Estimates, from a fitted model

For each compound: ML-estimated hardness H [GPa]; ML-estimated Debye characteristic temperature [kelvin]; ML-estimated polycrystalline Young's modulus [gigapascals]; ML-estimated atomic volume Ω [Å³]; ML-estimated bulk modulus [GPa]
TaSnK2S4, 1.47, 191, 32, 27.0, 24
Ga6Zr5, 6.8, 356, 180, 18.65, 120
Dy0.95Pr0.05, 0.54, 176, 59, 31.4, 41
Cu1.5Ag1.5Se2, 0.65, 185, 44, 19.67, 67
Ni0.006AsOs0.001Ru0.025Pt0.006Rh0.978, 7.3, 325, 180, 15.24, 170
Hf5Si6, 12.5, 414, 250, 16.74, 160
YTiNbVCr, 4.15, 273, 100, 18.22, 100
Cu3P5, 6.9, 388, 130, 16.17, 90